Task: estimate the ML-HSE06 result for rubidium tetrathiomolybdate in Pnma.
Answer: estimated minimum direct band gap with spin-orbit coupling 2.3 eV